GaN covered by a-Lu0.6In0.4O1.31N0.33 by ML-r²SCAN with hybrid band edges (remark: a learned potential made the glass; this method failed a lab check) → conduction band lineup (Lu0.6In0.4O1.31N0.33 measured from GaN) -0.4 eV
amorphous Hf0.6Ti0.4O2 on InSb by ML-r²SCAN with hybrid band edges (remark: a learned potential made the glass; this method failed a lab check) → conduction band lineup (Hf0.6Ti0.4O2 measured from InSb) 2.4 eV
GaP covered by a-Th0.9Si0.1O2 by ML-r²SCAN with hybrid band edges (remark: a learned potential made the glass; this method failed a lab check) → conduction band lineup (Th0.9Si0.1O2 measured from GaP) 1.7 eV
GaN covered by a-Ti0.9Ga0.1O1.95 by ML-r²SCAN with hybrid band edges (remark: a learned potential made the glass; this method failed a lab check) → conduction band lineup (Ti0.9Ga0.1O1.95 measured from GaN) 0.7 eV
InSb covered by a-Al0.9Si0.1O0.94N0.4 by ML-r²SCAN with hybrid band edges (remark: a learned potential made the glass; this method failed a lab check) → conduction band lineup (Al0.9Si0.1O0.94N0.4 measured from InSb) 3.1 eV
amorphous Al0.9Ti0.1O1.13N0.28 on GaN by ML-r²SCAN with hybrid band edges (remark: a learned potential made the glass; this method failed a lab check) → conduction band lineup (Al0.9Ti0.1O1.13N0.28 measured from GaN) 1.8 eV
GaN covered by a-Sc0.7Lu0.3O1.5 by ML-r²SCAN with hybrid band edges (remark: a learned potential made the glass; this method failed a lab check) → conduction band lineup (Sc0.7Lu0.3O1.5 measured from GaN) 1.7 eV
GaN covered by a-Ta0.7P0.3O2.2 by ML-r²SCAN with hybrid band edges (remark: a learned potential made the glass; this method failed a lab check) → conduction band lineup (Ta0.7P0.3O2.2 measured from GaN) 1.7 eV
amorphous Zr0.8Nb0.2O2.1 on 4H-SiC by ML-r²SCAN with hybrid band edges (remark: a learned potential made the glass; this method failed a lab check) → conduction band lineup (Zr0.8Nb0.2O2.1 measured from 4H-SiC) 0.0 eV
1L-MoS2 covered by a-B0.6Si0.4O1.7 by ML-r²SCAN with hybrid band edges (remark: a learned potential made the glass; this method failed a lab check) → conduction band lineup (B0.6Si0.4O1.7 measured from MoS2) 3.6 eV
1L-MoS2 covered by a-La0.8Nb0.2O1.7 by ML-r²SCAN with hybrid band edges (remark: a learned potential made the glass; this method failed a lab check) → conduction band lineup (La0.8Nb0.2O1.7 measured from MoS2) 3.4 eV
4H-SiC covered by a-Ga0.7Ti0.3O1.65 by ML-r²SCAN with hybrid band edges (remark: a learned potential made the glass; this method failed a lab check) → conduction band lineup (Ga0.7Ti0.3O1.65 measured from 4H-SiC) -0.1 eV
4H-SiC covered by a-Hf0.8Nb0.2O1.8N0.2 by ML-r²SCAN with hybrid band edges (remark: a learned potential made the glass; this method failed a lab check) → conduction band lineup (Hf0.8Nb0.2O1.8N0.2 measured from 4H-SiC) 0.1 eV
AlGaAs2 covered by a-HfO1.71N0.19 by ML-r²SCAN with hybrid band edges (remark: a learned potential made the glass; this method failed a lab check) → conduction band lineup (Hf1O1.71N0.19 measured from AlGaAs2) 1.1 eV
GaN covered by a-Al0.8Ba0.2O1.4 by ML-r²SCAN with hybrid band edges (remark: a learned potential made the glass; this method failed a lab check) → conduction band lineup (Al0.8Ba0.2O1.4 measured from GaN) 2.4 eV
amorphous Lu1O1.29N0.14 on GaN by ML-r²SCAN with hybrid band edges (remark: a learned potential made the glass; this method failed a lab check) → conduction band lineup (Lu1O1.29N0.14 measured from GaN) 1.2 eV
1L-MoS2 covered by a-Sn0.8La0.2O1.9 by ML-r²SCAN with hybrid band edges (remark: a learned potential made the glass; this method failed a lab check) → conduction band lineup (Sn0.8La0.2O1.9 measured from MoS2) -0.5 eV
GaN covered by a-Si0.9Ta0.1O1.76N0.2 by ML-r²SCAN with hybrid band edges (remark: a learned potential made the glass; this method failed a lab check) → conduction band lineup (Si0.9Ta0.1O1.76N0.2 measured from GaN) 3.1 eV
1L-MoSe2 covered by a-Ti0.9Zr0.1S2 by ML-r²SCAN with hybrid band edges (remark: a learned potential made the glass; this method failed a lab check) → conduction band lineup (Ti0.9Zr0.1S2 measured from MoSe2) 0.2 eV
SiGe covered by a-ZnO0.73N0.18 by ML-r²SCAN with hybrid band edges (remark: a learned potential made the glass; this method failed a lab check) → conduction band lineup (Zn1O0.73N0.18 measured from SiGe) -0.5 eV
amorphous Ti1O1.71N0.19 on InAs by ML-r²SCAN with hybrid band edges (remark: a learned potential made the glass; this method failed a lab check) → conduction band lineup (Ti1O1.71N0.19 measured from InAs) 1.8 eV
GaN covered by a-N0.9Sc0.1O1.5 by ML-r²SCAN with hybrid band edges (remark: a learned potential made the glass; this method failed a lab check) → conduction band lineup (N0.9Sc0.1O1.5 measured from GaN) 2.6 eV
amorphous Ga0.6Ta0.4O1.9 on GaN by ML-r²SCAN with hybrid band edges (remark: a learned potential made the glass; this method failed a lab check) → conduction band lineup (Ga0.6Ta0.4O1.9 measured from GaN) 1.5 eV
1L-WS2 covered by a-Ti0.6Sr0.4O1.6 by ML-r²SCAN with hybrid band edges (remark: a learned potential made the glass; this method failed a lab check) → conduction band lineup (Ti0.6Sr0.4O1.6 measured from WS2) 2.2 eV
Ge covered by a-Ge0.7Si0.3O2 by ML-r²SCAN with hybrid band edges (remark: a learned potential made the glass; this method failed a lab check) → conduction band lineup (Ge0.7Si0.3O2 measured from Ge) 2.2 eV
SiGe covered by a-B0.6Hf0.4O1.7 by ML-r²SCAN with hybrid band edges (remark: a learned potential made the glass; this method failed a lab check) → conduction band lineup (B0.6Hf0.4O1.7 measured from SiGe) 2.7 eV
GaP covered by a-ScO0.91N0.39 by ML-r²SCAN with hybrid band edges (remark: a learned potential made the glass; this method failed a lab check) → conduction band lineup (Sc1O0.91N0.39 measured from GaP) 0.8 eV
4H-SiC covered by a-Zr0.6Sn0.4O2 by ML-r²SCAN with hybrid band edges (remark: a learned potential made the glass; this method failed a lab check) → conduction band lineup (Zr0.6Sn0.4O2 measured from 4H-SiC) -0.5 eV
GaN covered by a-Ti0.7Ge0.3O2 by ML-r²SCAN with hybrid band edges (remark: a learned potential made the glass; this method failed a lab check) → conduction band lineup (Ti0.7Ge0.3O2 measured from GaN) 1.1 eV
GaN covered by a-Dy2Ba2O5 by ML-r²SCAN with hybrid band edges (remark: a learned potential made the glass; this method failed a lab check; 4f levels left out) → conduction band lineup (Dy2Ba2O5 measured from GaN) 1.2 eV
1L-MoS2 covered by a-Os0.9Sr0.1O1.9 by ML-r²SCAN with hybrid band edges (remark: a learned potential made the glass; this method failed a lab check) → conduction band lineup (Os0.9Sr0.1O1.9 measured from MoS2) 0.9 eV
GaN covered by a-Ti0.7Ga0.3O1.85 by ML-r²SCAN with hybrid band edges (remark: a learned potential made the glass; this method failed a lab check) → conduction band lineup (Ti0.7Ga0.3O1.85 measured from GaN) 0.9 eV